Machine-learning estimates, not calculations

compound; method; remark; interfacial work of separation [J m⁻²]
M'-GdTaO4(001)/cubic GaAs(110); estimated r2SCAN+rVV10; -; 0.7
tetragonal InGaSb2(100) [zincblende (110)]/orthorhombic Bi2S3(100); estimated r2SCAN+rVV10; -; 0.3
CsCl-type ThTe(110)/fcc Pd(100); estimated r2SCAN+rVV10; -; 3.9
Pnma Ni2Si(100) on Pca21 ZrO2(100); estimated r2SCAN+rVV10; this method failed a lab check: work of separation; 1.7
tetragonal Zr5Te4(100)/bcc W(111); estimated r2SCAN+rVV10; -; 2.5
B2 TbMg(110)/orthorhombic YSi(010); estimated r2SCAN+rVV10; -; 1.5
W(110) on top of CdF2(111); estimated r2SCAN+rVV10; this method failed a lab check: a work of adhesion's change between two substrates; 1.4
hexagonal Ti(0001)/trigonal SrMg2Bi2(0001); estimated r2SCAN+rVV10; this method failed a lab check: work of separation; 1.8
rhombohedral NiCl2(0001)/orthorhombic GeSe(100); estimated r2SCAN+rVV10; -; 0.3
fcc Ag(111)/hexagonal Ta2AlC(0001); estimated r2SCAN+rVV10; -; 3.4
tetragonal Ti2N(110)/cubic ZrRu(111); estimated r2SCAN+rVV10; -; 4.5
orthorhombic Zr2Se(010)/trigonal PtSe2(0001); estimated r2SCAN+rVV10; -; 2.3